Crystal	Symmetry	System	Functional	Remark	Result
O₃Nb₃Ge₁₀B₄	Amm2	-	ML-r2SCAN	-	formation energy from the elements -0.6 eV per atom
zinc	I4/mmm	single titanium impurity atom	ML-r2SCAN	-	dissolution energy from the elemental solute -0.4 eV
Y₂Ge	Amm2	-	ML-r2SCAN	-	estimated electronic band gap 0.0 eV
La₃Ir₄Ge₄	I4̄3m	-	ML-r2SCAN	-	ħω_p 2.0 eV
Sr5Ca3Si7	Cm	-	ML-r2SCAN	-	rigidity modulus 31 GPa
LiAg₃TiS₄	P4̄3m	-	ML-r²SCAN+rVV10	-	me* 2.1 m_e
Ca₂PdAs	Amm2	(010) surface plane	ML-r2SCAN	-	surface energy 0.8 J/m^2
non-crystalline Ti₅As₄₁Se₅₄	-	-	ML-r²SCAN+rVV10	a learned potential made the glass	formation energy -0.1 eV per atom
HfCo6Zn6	Immm	-	ML-r2SCAN	-	formation energy from the elements -0.1 eV per atom
Rb₂InHCl₆	Cm	-	ML-r²SCAN+rVV10	-	me* 0.7 m_e
BaSrNI	R-3m	(01-18) surface	ML-r²SCAN+rVV10	-	valence band maximum below the vacuum level 3.3 eV
SrZrF6	Cmme	F vacancy	ML-r²SCAN with HSE06 band edges	further charges may be stable	acceptor level (0/-) above Ev 8.2 eV
CsF (100) (Fm3̄m) on top of ZnCN₂ (110) (I4̄2d)	-	-	ML-r²SCAN+rVV10	this method failed a lab check	interface separation energy 0.3 J/m^2
magnesium hexafluorostannate	R3̄	(011̄2) surface plane	ML-r2SCAN	-	valence band maximum below the vacuum level 10.3 eV
La3PdO6	R-3	O vacancy	ML-r²SCAN with HSE06 band edges	further charges may be stable	donor level (+/0) above Ev 1.4 eV
Ba₂MnZrSe₅	Cmc2₁	(110) surface plane, from the bulk band edges	ML-HSE06	-	valence band maximum below the vacuum level 5.5 eV